# Approximate values from a learned model for materials that may not exist (not simulated directly)

Sc2CrC2 in P42/mnm, #136 | ML-DFT (r2SCAN) | plasma frequency 1.67 eV
V2CoGaC in P4/mmm, #123 | ML-DFT (r2SCAN) | plasma frequency 2.49 eV
LaHf3Rh2C4 in P3m1, #156 | ML-DFT (r2SCAN) | plasma frequency 3.17 eV
BaSr7Ca4 in I4/mmm | ML-DFT (r2SCAN) | plasma frequency 2.14 eV
TaFeRuPd in F-43m | ML-DFT (r2SCAN) | plasma frequency 3.84 eV
AlRuCo6 in P4/mmm | ML-DFT (r2SCAN) | plasma frequency 4.80 eV
Sr6RhGa2 in P-62m, #189 | ML-DFT (r2SCAN) | plasma frequency 1.97 eV
SrRuO3 (SRO) in R-3c, #167 | ML-DFT (r2SCAN) | plasma frequency 2.89 eV
YScAsSe in R3m, #160 | ML-r2SCAN+rVV10 | plasma frequency 4.33 eV
C15b GdMgNi4 | ML-DFT (r2SCAN) | plasma frequency 3.51 eV
Pd2GaAs in P21/c, #14 | ML-DFT (r2SCAN) | plasma frequency 3.72 eV
Ga3Ge2 in C2, #5 | ML-DFT (r2SCAN) | plasma frequency 4.72 eV
In3Se4S in P3m1, #156 | ML-r2SCAN+rVV10 | plasma frequency 2.04 eV
Hf9N10 in P2/m, #10 | ML-DFT (r2SCAN) | plasma frequency 5.42 eV
Ta4Cu2Ag4Pd19W3 in P1, #1 | ML-DFT (r2SCAN) | plasma frequency 2.84 eV
Mg5AlZn6 in C2, #5 | ML-DFT (r2SCAN) | plasma frequency 6.84 eV